Surrogate-model predictions

| Compound | Theory | Remark | Interfacial work of separation [J m-2] |
|---|---|---|---|
| Pm-3m ScAl3(100) on P63/mmc PdTe(10-10) | estimated r²SCAN+rVV10 | - | 1.97 |
| Pm-3m CoAl(111) on I4/mcm Ta2Si(112) | estimated r²SCAN+rVV10 | - | 5.04 |
| Mn2Au(001) on PrOI(001) | estimated r²SCAN+rVV10 | this method failed a lab check: work of separation | 0.35 |
| LaH2(111) on TiTe2(0001) | estimated r²SCAN+rVV10 | - | 1.25 |
| I41md NbAs(103) on Fm-3m Ca(100) | estimated r²SCAN+rVV10 | - | 1.91 |
| HoHg(111) on MgBr2(0001) | estimated r²SCAN+rVV10 | this method failed a lab check: work of separation | 0.62 |
| R3m InSe(0001) on I41/amd Mg2NF(001) | estimated r²SCAN+rVV10 | - | 0.36 |
| Cs2PtCl6(110) on Rh2O3(001) | estimated r²SCAN+rVV10 | - | 0.67 |
| NdHg(111) on AlN(0001)B | estimated r²SCAN+rVV10 | this method failed a lab check: work of separation | 2.64 |
| CuSe2(010) on Al6Ge5(10-11) | estimated r²SCAN+rVV10 | this method failed a lab check: work of separation | 1.38 |
| hexagonal MoS2(0001) on Ca4Sb2O(001) | estimated r²SCAN+rVV10 | - | 0.43 |
| PrPt2(100) on Ni3Si(100) | estimated r²SCAN+rVV10 | - | 3.7 |
| Sm(0001) on ZrMo2(110) | estimated r²SCAN+rVV10 | - | 3.36 |
| Cu(001) bonded to CuAl2-type Ta2Si(112) | estimated r²SCAN+rVV10 | this method has passed no lab check, and failed one on pairs that react | 3.59 |
| Zr2InN(10-10) on V3Sn(100) | estimated r²SCAN+rVV10 | - | 2.37 |
| I4/m CsAgO(110) on Cmc21 Cs2Se3(010) | estimated r²SCAN+rVV10 | - | 0.31 |
| ZrTe(10-11) on FeAs2(001) | estimated r²SCAN+rVV10 | this method failed a lab check: work of separation | 2.61 |
| Sr2Ge(100) on MgWO4(010) | estimated r²SCAN+rVV10 | - | 0.89 |
| WSe2(0001) on InP(111)A | estimated r²SCAN+rVV10 | - | 0.34 |
| ZrSiO4(110) on ZnF2(100) | estimated r²SCAN+rVV10 | - | 2.25 |
| Cu2SnTe3(010) on AlInAs2(100) [zincblende (110)] | estimated r²SCAN+rVV10 | this method failed a lab check: work of separation | 1.23 |
| YMg(100) on Bi(0001) | estimated r²SCAN+rVV10 | - | 1.82 |
| BaCu2Se2(101) on Ge4As2Te7(0001) | estimated r²SCAN+rVV10 | - | 0.36 |
| P21/c MoO2(100) on Pbca ZnAs(001) | estimated r²SCAN+rVV10 | this method failed a lab check: work of separation | 0.71 |
| I4/mmm In(101) on Pca21 HfO2(100) | estimated r²SCAN+rVV10 | this method failed a lab check: work of separation | 0.54 |
| CaTiO3(100) on Cu2SnS3(010) | estimated r²SCAN+rVV10 | - | 1.07 |
| PtSn(10-11) on HfSiO4(100) | estimated r²SCAN+rVV10 | this method failed a lab check: work of separation | 0.77 |
| Ti5Te4(110) on TiAl3(112) | estimated r²SCAN+rVV10 | - | 1.4 |
| Pnma Ni2Si(001) on R-3 ZnSnF6(01-12) | estimated r²SCAN+rVV10 | this method failed a lab check: work of separation | 0.68 |
| MoP2(010) on Zr9S2(001) | estimated r²SCAN+rVV10 | - | 3.92 |
| Nb2GaC(0001) on KMgF3(100) | estimated r²SCAN+rVV10 | this method failed a lab check: work of separation | 0.88 |
| HfIr3(110) on cubic C(100) | estimated r²SCAN+rVV10 | this method failed a lab check: work of separation | 5.02 |